{"formula": "Ba2ZnAl2As4", "sg": "C2/m", "xc": "ML-r2SCAN+rVV10 and r2SCAN", "hole polaron mass [m_e]": 0.7}
{"formula": "Y2Hf2O5Se2", "sg": "I4/mmm", "xc": "ML-DFT (r2SCAN)", "hole polaron mass [m_e]": 1.5}
{"formula": "KAu", "sg": "Pm-3m", "xc": "ML-DFT (r2SCAN)", "hole polaron mass [m_e]": 0.24}
{"formula": "Fr2SiS4", "sg": "C2/m", "xc": "ML-DFT (r2SCAN)", "hole polaron mass [m_e]": 5}